Neural-network predictions for materials that may not exist (not calculations):

MgIr5Al4 (P4/mmm) by ML-r2SCAN meta-GGA → plasmonic quality factor −ε1/ε2 at 633 nm 0.03
SrMg(OH)4 (I4_1/acd) by ML-r²SCAN shifted to the HSE06 gap → limiting efficiency of a 0.5-micrometre-thick solar cell based on the direct absorption spectrum 0.0 %